Machine-learning estimates, not calculations

Q: What does ML-r2SCAN+rVV10 give for Pm-3m TmIn3(110) on Pm-3m ZrRu(100)?
A: The work of separation is 3.57 J/m².

Q: What does ML-r2SCAN+rVV10 give for Cmcm CaAg(010) on Fm-3m PbTe(100) (remark: this method failed a lab check: work of separation)?
A: The work of separation is 1 J/m².

Q: What does ML-r2SCAN+rVV10 give for cubic Ir(100) on a cubic Li(100) substrate?
A: The work of separation is 3.89 J/m².

Task: estimate the ML-r2SCAN+rVV10 result for Im-3m V(110) on C2/m As2Te3(201) (remark: this method failed a lab check: work of separation).
Answer: work of separation 3.12 J/m²

Task: estimate the ML-r2SCAN+rVV10 result for Fm-3m VN(100) on Fm-3m LaBi(100).
Answer: work of separation 1.09 J/m²

Task: estimate the ML-r2SCAN+rVV10 result for tetragonal Gd2BiO2(001) on a rhombohedral PtCoO2(01-12) substrate.
Answer: work of separation 3.42 J/m²

Task: estimate the ML-r2SCAN+rVV10 result for Fd-3m Bi2Ir2O7(111) on Fm-3m Ir(111).
Answer: work of separation 2.77 J/m²

Task: estimate the ML-r2SCAN+rVV10 result for W(100) (Im-3m) on a rhombohedral Bi4Se3(0001) substrate.
Answer: work of separation 2.58 J/m²

Task: estimate the ML-r2SCAN+rVV10 result for Pm-3m TbMg(100) on I41/amd TiO2(112) (remark: this method failed a lab check: work of separation).
Answer: work of separation 3.05 J/m²

Q: What does ML-r2SCAN+rVV10 give for W(110) (Im-3m) on a rhombohedral RbSmSe2(0001) substrate (remark: this method failed a lab check: work of separation)?
A: The work of separation is 0.36 J/m².

Q: What does ML-r2SCAN+rVV10 give for Cmcm Hf3AlN(001) on P63/mmc WS2(0001) (remark: this method failed a lab check: work of separation)?
A: The work of separation is 1.31 J/m².

Q: What does ML-r2SCAN+rVV10 give for monoclinic ZrTe3(001) on a hexagonal TiB2(0001) substrate?
A: The work of separation is 2.75 J/m².

Q: What does ML-r2SCAN+rVV10 give for tetragonal NbIr(101) on a trigonal GeO2(10-10) substrate (remark: this method failed a lab check: work of separation)?
A: The work of separation is 3.83 J/m².

Q: What does ML-r2SCAN+rVV10 give for cubic PdCu3(110) on an orthorhombic Ge2ON2(110) substrate (remark: this method failed a lab check: work of separation)?
A: The work of separation is 2.01 J/m².

Q: What does ML-r2SCAN+rVV10 give for tetragonal Ta5Si3(110) on a trigonal SiO2(01-11) substrate (remark: this method failed a lab check: work of separation)?
A: The work of separation is 2.58 J/m².

Task: estimate the ML-r2SCAN+rVV10 result for orthorhombic Ba2ZnSb2(010) on a cubic SrO(100) substrate.
Answer: work of separation 0.55 J/m²